# Estimates from a network trained on simulations for materials that may not exist

Ba3 O5 Zn2(010) slab in Ccce, from the bulk band edges | ML-r2SCAN+U | E_vac − E_VBM 3.2 eV
Mo1 O7 P2(101) slab in P2_1, from the bulk band edges | ML-HSE06 | E_vac − E_VBM 8.7 eV
Au1 In1 S4(102) slab in P2/c, from the bulk band edges | ML-r2SCAN | E_vac − E_VBM 5.9 eV
Ag2 Ca1 Se4 Sn1(001) slab in I222, from the bulk band edges | ML-HSE06 | E_vac − E_VBM 5.0 eV
SrZr(ScO3)2 in R-3c, (11-20) surface, from the bulk band edges | ML-HSE06 | E_vac − E_VBM 7.1 eV
Cr1 S3(100) slab in P2_1/c, from the bulk band edges | ML-r2SCAN+rVV10 | E_vac − E_VBM 5.3 eV
Al1 Co2 Ga2 Mn1 Te21 Y9(0001) slab in P3, from the bulk band edges | ML-HSE06 | E_vac − E_VBM 5.6 eV
Bi1 Fe1 O5 Zn1(10-2) slab in P2_1/c, from the bulk band edges | ML-r2SCAN+U | E_vac − E_VBM 6.9 eV
GeSnO3 in P4mm, (210) surface, from the bulk band edges | ML-r2SCAN | E_vac − E_VBM 5.4 eV
Na6 O9 Sn2 Ti1(111) slab in C2/c, from the bulk band edges | ML-r2SCAN | E_vac − E_VBM 5.0 eV
CaMg14CoO16 in P4/mmm, (001) surface, from the bulk band edges | ML-r2SCAN+U | E_vac − E_VBM 4.2 eV
Cu2 Fe3 O24 P6 V1(001) slab in P1, from the bulk band edges | ML-r2SCAN | E_vac − E_VBM 7.4 eV
Al22 O40 Zn7(001) slab in P4_3, from the bulk band edges | ML-r2SCAN | E_vac − E_VBM 6.6 eV
HfZr6Ga2Si3O23 in P-1, (1-10) surface, from the bulk band edges | ML-HSE06 | E_vac − E_VBM 8.5 eV
O1 S2 Y2(001) slab in P2_1/c, from the bulk band edges | ML-HSE06 | E_vac − E_VBM 6.7 eV
Ba1 Cd1 Ga4 O8(110) slab in Imm2, from the bulk band edges | ML-HSE06 | E_vac − E_VBM 7.7 eV
Ca3 La1 P3(110) slab in P2_13, from the bulk band edges | ML-r2SCAN+rVV10 | E_vac − E_VBM 3.6 eV
Ge2 Li1 P3(010) slab in Cmc2_1, from the bulk band edges | ML-HSE06 | E_vac − E_VBM 5.5 eV
Bi1 Ca1 In1 S4(010) slab in Cmcm, from the bulk band edges | ML-HSE06 | E_vac − E_VBM 6.6 eV
O3 Si1 Sr1(10-1) slab in C2/c, from the bulk band edges | ML-r2SCAN | E_vac − E_VBM 7.3 eV
In1 Si1 Te1(0001) slab in R-3m, from the bulk band edges | ML-r2SCAN+rVV10 | E_vac − E_VBM 4.9 eV
Ru2Ga3 in P-4c2, (001) surface, from the bulk band edges | ML-HSE06 | E_vac − E_VBM 4.3 eV
BaCo2Si2O7 in C2/c, (110) surface, from the bulk band edges | ML-r2SCAN+U | E_vac − E_VBM 6.0 eV
WO2 in P-3m1, (0001) surface, from the bulk band edges | ML-HSE06 | E_vac − E_VBM 6.4 eV
MnPd2O6 in P-31m, (0001) surface, from the bulk band edges | ML-r2SCAN+rVV10 | E_vac − E_VBM 8.1 eV
Ba2SiO4 in Pnma, (001) surface, from the bulk band edges | ML-HSE06 | E_vac − E_VBM 5.0 eV
MgSiO3 in C2/c, (010) surface, from the bulk band edges | ML-r2SCAN | E_vac − E_VBM 7.5 eV
Er1 Na1 O2(01-12) slab in R-3m, from the bulk band edges | ML-HSE06 (remark: 4f levels left out) | E_vac − E_VBM 5.7 eV
Tb2Al4Se4O5 in Pna21, (110) surface, from the bulk band edges | ML-HSE06 (remark: 4f levels left out) | E_vac − E_VBM 6.8 eV
Lu5 O12 Ru2(11-1) slab in C2/m, from the bulk band edges | ML-r2SCAN | E_vac − E_VBM 5.6 eV
Cs2KInAs2 in R-3m, (0001) surface, from the bulk band edges | ML-HSE06 | E_vac − E_VBM 2.2 eV
Be1 Hg2 O1 Te2(100) slab in Cmc2_1, from the bulk band edges | ML-r2SCAN+rVV10 | E_vac − E_VBM 5.1 eV